Rough figures, taken from calculations and perturbed at random.

The approximate dielectric-dependent hybrid + spin-orbit coupling data give the hole barrier from the first layer into the second for the β-Ga$_{1.25}$Al$_{0.75}$O$_{3}$/β-Ga$_{2}$O$_{3}$ interface on a (001) β-Al$_{0.5}$Ga$_{1.5}$O$_{3}$ substrate (remark: this method failed a lab check: barrier for holes) as about -0.18 eV.
We consider the GaP$_{0.875}$As$_{0.125}$/Al$_{0.8125}$Ga$_{0.1875}$As$_{0.3125}$P$_{0.6875}$ interface on a (001) AlP substrate, for which the approximate HSE06 + spin-orbit coupling hole barrier from the first layer into the second is 0.2 eV.
Property: hole barrier from the first layer into the second; system: the ZnTe$_{0.1875}$Se$_{0.8125}$/CdS interface on a (001) InP substrate; approximate HSE06 + spin-orbit coupling value: 0.8 eV.
Based on approximate HSE06 + spin-orbit coupling, the hole barrier from the first layer into the second for the In$_{0.5}$Ga$_{0.5}$As$_{0.6875}$Sb$_{0.3125}$/Al$_{0.1875}$In$_{0.8125}$As interface on a (001) InP substrate is estimated at about 0.41 eV.
Property: hole barrier from the first layer into the second; system: the Ga$_{0.875}$Al$_{0.125}$N/Ga$_{0.875}$In$_{0.125}$N interface on a (0001) ZnO substrate (remark: this method failed a lab check: barrier for holes); approximate HSE06 + spin-orbit coupling value: 0.0 eV.
Approximate HSE06 + spin-orbit coupling | the Zn$_{0.8125}$Hg$_{0.1875}$Se/GaP$_{0.375}$As$_{0.625}$ interface on a (110) GaAs substrate | hole barrier from the first layer into the second | -0.3 eV
For the CaZrO$_{3}$/BaTiO$_{3}$ interface on a (001) SrTiO$_{3}$ substrate, the hole barrier from the first layer into the second at the approximate dielectric-dependent hybrid + spin-orbit coupling level of theory is -0.77 eV.
The short answer is that the approximate HSE06 + spin-orbit coupling hole barrier from the first layer into the second for the Sn$_{0.09375}$Ge$_{0.90625}$/AlSb$_{0.375}$P$_{0.625}$ interface on a (110) Ge substrate is about 1.09 eV.
